Estimated by a model fitted to DFT

crystal & system & functional & E_bind for neutral pair from neutral constituents (> 0 is attractive) [eV] \\
\hline
baddeleyite-type HfO₂ & F in an interstitial position next to vanadium in an interstitial position & ML-estimated HSE06 & 3.3 \\